The numbers that follow are not calculations or measurements: all are machine-learned estimates of what the specified method would give. Some random noise has been added.

Based on estimated r²SCAN, the work of adhesion (energy per area to part the interface into relaxed surfaces, leaving the impurity where the energy is lower) for an interface holding 2.8 atoms of H per square nanometre between chromium (110) and Ti-terminated pentatitanium trisilicide (0001) (remark: not checked against measurements) is estimated at 3.2 J m⁻².
With exchange and correlation described by estimated HSE06, the pairing energy (neutral pair from neutral constituents, positive means attraction) for a nearest-neighbor v$_{Sn}$–Br$_{O}$ pair in α-SnO (No. 129) is 2.1 eV.
Question: For a cluster of three Al substituted next to a vacancy in Si with Cl at an interstitial site attached, what is the trap binding energy (last interstitial only, all species neutral, positive if trapped) in estimated HSE06? Answer: 5.14 eV.
For a system consisting of interstitial Ag next to interstitial Mn in HfSiO4 (I41/amd), the estimated HSE06 binding energy of the complex (positive if bound) for neutral pair from neutral constituents is 0.2 eV.
This section concerns interstitial W next to interstitial W in zinc-blende SiGe (F-43m, an ordered alloy), whose Eb for neutral defects (isolated defects minus complex) in estimated HSE06 is about 0.90 eV.
Within estimated r²SCAN, the segregation energy for the Sn-on-Si substitution sitting between the gadolinium monosilicide (FeB type) film and the SiGe (100) surface (remark: an idealized interface) comes to about -0.37 eV.
The entry for the interface between rhodium (001) and lithium niobate (11$\bar{2}$0) containing F at 13.5 atoms per nm² (remark: not checked against measurements) records the estimated r²SCAN interfacial work of separation as 0.10 J m⁻².
Estimated best-site segregation energy (interface minus semiconductor interior) for an extra Ta atom between lattice sites located at the silicon (111)/CuGa$_2$ boundary (remark: an idealized interface) (estimated r²SCAN): about -2.1 eV.
With exchange and correlation described by estimated r²SCAN, the bulk-to-interface transfer energy (dopant energy at the best interface site minus that in the semiconductor) for an interstitial O atom at an interface site in the Hf$_2$La$_2$O$_7$/silicon (100) stack (remark: an idealized interface; a learned potential made the glass) is about -1.41 eV.
For the vacancy-centred Bi2V cluster in diamond-cubic Ge (#227) with a single Zr interstitial attached, the estimated HSE06 interstitial binding energy (relative to the existing neutral cluster and a distant neutral interstitial, positive if bound) is 1.78 eV.
With estimated HSE06, the complex binding energy (neutral defects, isolated defects minus complex) for Si on O's site next to interstitial Pd in wurtzite ZnO (P63mc) is 3.2 eV.
The value we adopt for the estimated r²SCAN relaxed separation work of lead (001)/yttrium fluoride (001) with an amount of Ti equivalent to 2/3 ML between film and substrate (remark: not checked against measurements) is 0.5 J m⁻².
Within the estimated HSE06 approximation, the neutral binding energy (referenced to the two isolated neutral defects, positive if pairing is favoured) for single-layer molybdenum diselenide containing the Hf_Mo substitutional defect and one As atom in place of a host Se atom as nearest neighbours takes the value 0.50 eV.
